bcc Mo, dilute Zn solute by ML-r2SCAN -> solution energy referenced to the solute's elemental chemical potential 0.5 eV
ordered Ge₀.₆₂₅Si₀.₃₇₅O₂ (C2) by ML-r²SCAN+U -> shear modulus 28 GPa
film of largely disordered Au₃Zr on ZrO₂ by ML-r2SCAN (remark: a learned potential made the glass) -> unrelaxed work of separation 2.7 J m⁻²
DyGaIn (P-62m), neutral v_Ga, Ga-rich by ML-r2SCAN -> formation energy 0.8 eV